Rough figures, taken from calculations and perturbed at random

{"formula": "monoclinic HfO2", "sg": "P21/c", "case": "C on O's site next to Ti on Hf's site", "xc": "approximate HSE06", "remark": "C_O–Ti_Hf(+6) may not be converged", "+6/+4 ionization level above the VBM [eV]": 2.55}